A fitted model's guesses for materials that may not exist (not calculations):

[ML-r²SCAN] Na2Sr4(S2)5 (space group P-1): bulk modulus B0 = 33.8 GPa
[ML-r2SCAN+U] ZnCrF5 (space group C2/c): bulk modulus B0 = 81 GPa
[ML-r²SCAN] Lu2HfN3 (space group P-3m1): bulk modulus B0 = 220 GPa
[ML-r²SCAN] Ba3Cr2S6 (space group R-3c): bulk modulus B0 = 56 GPa
[ML-r²SCAN] Ba3RuAl3Ge2 (space group P-62m): bulk modulus B0 = 43.2 GPa
[ML-r2SCAN+rVV10] Li5La2Sb3Te3Se2S5 (space group Pnma): bulk modulus B0 = 39.9 GPa
[ML-r2SCAN+rVV10] KAgHfCl6 (space group P-31c): bulk modulus B0 = 19.2 GPa
[ML-r²SCAN] ScCuSn2 (space group Cmcm): bulk modulus B0 = 79 GPa